Estimates for ideal, clean interfaces

Compound  Theory  Remark  W_sep [J/m^2]
C11b TaNi₂(110)/fcc Cu(100)  ML-predicted r²SCAN+rVV10  -  3.8
CuPd(110) in contact with rock salt-structured KBr(001)  ML-predicted r²SCAN+rVV10  this method failed a lab check: a work of adhesion's change between two substrates  0.6
trigonal GaPO₄(101̄2)/cubic BAs(110)  ML-predicted r²SCAN+rVV10  -  1.4
orthorhombic Ni₂Si(100)/hexagonal ScB₂(112̄0)  ML-predicted r²SCAN+rVV10  -  4
Pnna BiNbO4(010) on F-43m GaP(110)  ML-predicted r²SCAN+rVV10  -  0.4
Im-3m V(100) on Pm-3m BaMoO3(100)  ML-predicted r²SCAN+rVV10  -  4
Li(110) in contact with Pd-terminated delafossite-structured PdCoO₂(0001)  ML-predicted r²SCAN+rVV10  this method has passed no lab check, and failed one on pairs that react  3.1
cubic TiN(100)/cubic antiperovskite Na₃OCl(100)  ML-predicted r²SCAN+rVV10  this method failed a lab check: work of separation  1.7
orthorhombic Au₂O₃(010)/orthorhombic K₂SO₄(001)  ML-predicted r²SCAN+rVV10  -  0.7
tetragonal Sr₂Nb₅O₉(001)/cubic LaPd₃(100)  ML-predicted r²SCAN+rVV10  -  2.6
hexagonal Mg(0001)/orthorhombic Fe₃C(110)  ML-predicted r²SCAN+rVV10  -  2
Pnma PtGe(001) on I-4 ZnIn2Se4(100)  ML-predicted r²SCAN+rVV10  this method failed a lab check: work of separation  0.8
face-centered cubic Pt(111)/hexagonal Na₃Sb(101̄0)  ML-predicted r²SCAN+rVV10  this method failed a lab check: work of separation  1.5
full-Heusler Co₂FeSi(100)/Cu3Au-type NbIr₃(110)  ML-predicted r²SCAN+rVV10  -  5.7
Cmcm Y3Ge4(001) on P63/mmc Ti(10-10)  ML-predicted r²SCAN+rVV10  -  3
Im-3m Nb(110) on I-42m Ag2BaGeS4(110)  ML-predicted r²SCAN+rVV10  this method failed a lab check: work of separation  2.3
tetragonal Nb₅Se₄(100)/orthorhombic HfSi(210)  ML-predicted r²SCAN+rVV10  -  0.9
hexagonal Co(101̄0)/cubic NaBr(110)  ML-predicted r²SCAN+rVV10  this method failed a lab check: work of separation  0.8
orthorhombic Cu₂SnTe₃(101)/cubic Si(111)  ML-predicted r²SCAN+rVV10  this method failed a lab check: work of separation  1.6
Pbca HfO2(001) on F-43m BN(100)  ML-predicted r²SCAN+rVV10  -  4.5
orthorhombic MoGe₂(101)/cubic BeS(110)  ML-predicted r²SCAN+rVV10  this method failed a lab check: work of separation  0.8
Cmcm Zr3AlN(010) on Pm-3m TaIr3(110)  ML-predicted r²SCAN+rVV10  -  5.5
face-centered cubic Ac(100)/tetragonal BaNb₇O₉(001)  ML-predicted r²SCAN+rVV10  -  2.6
hexagonal Ti(0001)/cubic K₂Se(111)  ML-predicted r²SCAN+rVV10  this method failed a lab check: work of separation  0.7
body-centered cubic W(100)/ε-Cu₁₅Si₄(100)  ML-predicted r²SCAN+rVV10  -  4.5
P213 CoSi(110) on Fm-3m Rh(110)  ML-predicted r²SCAN+rVV10  -  4.7
hexagonal YGa₂(101̄1)/α-BaCu₂Se₂(100)  ML-predicted r²SCAN+rVV10  this method failed a lab check: work of separation  2
hexagonal Be(101̄0)/MAX-phase V₂GaC(0001)  ML-predicted r²SCAN+rVV10  -  4.6
P6/mmm TaB2(10-11) on C2/m BaBiO3(111)  ML-predicted r²SCAN+rVV10  this method failed a lab check: work of separation  2.8
I41/amd Mo2N(100) on R-3m Bi2Te3(0001)  ML-predicted r²SCAN+rVV10  this method failed a lab check: work of separation  1.3
monoclinic Zn₃Mo₂O₉(102̄)/orthorhombic Ba₂ZnSb₂(010)  ML-predicted r²SCAN+rVV10  -  0.9
tetragonal Sn(101)/trigonal BeF₂(101̄1)  ML-predicted r²SCAN+rVV10  this method failed a lab check: work of separation  0.4